# Surrogate-model predictions for materials that may not exist

compound, space group, case, method, adsorption energy E_ads of CO calculated with the HSE06 hybrid functional [eV]
scandium lead telluride Sc3PbTe, "P4/nmm, no. 129", (0 0 1)-oriented surface, an ML model of the study of adsorption in HSE06 (starting from r²SCAN+rVV10's structures), -0.68